These calculated values have been blurred a little, so none is exact.

For Mg incorporated on Al or Ga sites at the Al₀.₂₅Ga₀.₇₅N/GaN(0001) heterojunction interface (2.85×10¹⁴/cm²), the segregation energy (from the interior of GaN) expected from approximate HSE is -0.05 eV.
In approximate r²SCAN, the segregation energy (from the interior of Si) associated with Li in an interfacial interstitial site of the Si₀.₅Ge₀.₅/Si(111) heterostructure (1.95×10¹⁴/cm²) (remark: the alloy is an ordered stand-in) is about -0.08 eV.
The segregation energy (from the interior of GaAs) that approximate r²SCAN assigns to B in place of Ga or In at the interface of In0.25Ga0.75As on GaAs(001) (0.78×10¹⁴ per cm²) is about -0.11 eV.
For an interfacial S_Ge or S_Si defect in the Ge/Si(001) heterostructure (1.69×10¹⁴/cm²), we find the approximate r²SCAN segregation energy (from the interior of Ge) to be about -0.09 eV.
